Formula  Symmetry  Functional  Birefringence (λ = 589 nm)
CaMg(PO4)F  C2/c, no. 15  ML-r2SCAN shifted to the HSE06 gap  0.020
calcium titanium trioxide (CaTiO3)  R-3c, no. 167  ML-r2SCAN shifted to the HSE06 gap  0.022